Estimates for ideal, clean interfaces

- trigonal La2O3 (0001) with a hexagonal ScTe (10-13) overlayer: surrogate r2SCAN+rVV10 (remark: this method failed a lab check: work of separation) W_sep 1.37 J/m²
- AgMg (110)/B-ended CuAl2-structured Mo2B (001) stack: surrogate r2SCAN+rVV10 (remark: this method has passed no lab check, and failed one on pairs that react) W_sep 2.67 J/m²
- tetragonal FePt (001) with a hexagonal Mo2GaC (0001) overlayer: surrogate r2SCAN+rVV10 W_sep 5.54 J/m²
- Li(110) on BN(0001) (layered boron nitride structure): surrogate r2SCAN+rVV10 (remark: this method failed its lab check) W_sep 0.2 J/m²
- CoAl (110)/B-ended aluminium diboride-structured VB2 (0001) stack: surrogate r2SCAN+rVV10 (remark: this method has passed no lab check, and failed one on pairs that react) W_sep 4.07 J/m²
- R-3m KNdTe2(0001) on R-3 ZnTiO3(0001): surrogate r2SCAN+rVV10 W_sep 0.64 J/m²
- cubic MgAl2O4 (100) with a cubic Ir (100) overlayer: surrogate r2SCAN+rVV10 (remark: this method failed a lab check: work of separation) W_sep 1.89 J/m²
- Pt3Sn (111)/calcite-structured CaCO3 (10−14) stack: surrogate r2SCAN+rVV10 (remark: this method failed a lab check: a work of adhesion's change between two substrates) W_sep 0.66 J/m²